We used a machine-learned model to estimate what the named method would give for every value below; these are not calculations or measurements. Some random noise has been added.

Entry for a missing O atom paired with vanadium at an interstitial site in beta-gallium oxide: ML-predicted HSE E_bind for neutral defects (positive if bound) = about 1.7 eV.
Q: What is the ML-predicted HSE binding energy of the complex (isolated defects minus complex) for neutral defects for a complex of Cu at an interstitial site and Na at an interstitial site in beta-gallium oxide? A: about 0.8 eV.
With ML-predicted HSE, the binding energy E$_{b}$ (neutral pair from neutral constituents, > 0 is attractive) for H on Sb's site next to W on Ga's site in zinc-blende GaSb (F-43m) is about 1.71 eV.
With exchange and correlation described by ML-predicted HSE, the complex binding energy (neutral defects, isolated defects minus complex) for interstitial Au complexed with interstitial Zr in cubic Y2O3 (Ia-3) is 3.4 eV.
With ML-predicted HSE, the binding energy (positive if they attract) (between neutral defects) for a complex of germanium replacing zirconium and phosphorus replacing oxygen in monoclinic zirconium(IV) oxide is about 1.16 eV.
ML-predicted HSE predicts the binding energy (isolated defects minus complex) for neutral pair from neutral constituents for the Al_i-Hf_i complex in cubic scandium(III) oxide (No. 206) to be -0.2 eV.
The ML-predicted HSE prediction for the binding energy (positive if they attract) (between neutral defects) of a substitutional bromine impurity at the sulfur site complexed with a tantalum interstitial in zincblende zinc(II) sulfide is 0.28 eV.
For a system consisting of Ti at the Zr position next to Re at the Zr position in zircon (ZrSiO4), the ML-predicted HSE complex binding energy (isolated defects minus complex) for neutral pair from neutral constituents is about 1.2 eV.
At the ML-predicted HSE level, the pairing energy for neutral defects (positive if bound) for the Mo–Sc complex (Mo_Ti–Sc_Ti) in rutile titanium dioxide is 1.14 eV.
We consider a nearest-neighbor As<sub>O</sub>–Bi<sub>Ga</sub> pair in beta-Ga<sub>2</sub>O<sub>3</sub>, for which the ML-predicted HSE binding energy (positive if they attract) (between neutral defects) is 2.1 eV.
Our ML-predicted HSE estimate of the E<sub>bind</sub> (neutral defects, isolated defects minus complex) for a Cr–Ni defect pair (Cr<sub>i</sub>–Ni<sub>Al</sub>) in corundum (aluminum(III) oxide) is 2.98 eV.
Going by ML-predicted HSE, the E_bind for neutral pair from neutral constituents (energy cost of separating the pair) for the As–Ni complex (As_O–Niᵢ) in HfSiO₄ (I4₁/amd) should be 5.0 eV.
Applied to a vacancy of Al next to interstitial Ru in wurtzite AlN (P63mc), ML-predicted HSE gives the association energy (neutral pair from neutral constituents, energy released on pairing) as about 9.9 eV.
The ML-predicted HSE result for the binding energy of the complex for neutral defects (energy cost of separating the pair) of the Au–Ni complex (Au(B)–Ni(i)) in c-BN is 3.73 eV.
The ML-predicted HSE prediction for the E_bind (energy cost of separating the pair) for neutral pair from neutral constituents of the F_C–Se_C center in 4H-SiC is 1.8 eV.
For the pair binding energy (neutral pair from neutral constituents, positive if bound) for Mn on Ga's site next to interstitial C in β-Ga2O3 (C2/m), the ML-predicted HSE value is 1.46 eV.
The ML-predicted HSE result for the Eb (positive means attraction) for neutral pair from neutral constituents of a complex of a manganese-for-zirconium substitution and a zirconium interstitial in zircon-type ZrSiO₄ is about 8.28 eV.
The ML-predicted HSE functional places the binding energy (positive if they attract) (between neutral defects) for the cobalt interstitial complexed with bismuth on the calcium site in cubic calcium fluoride at about 0.7 eV.
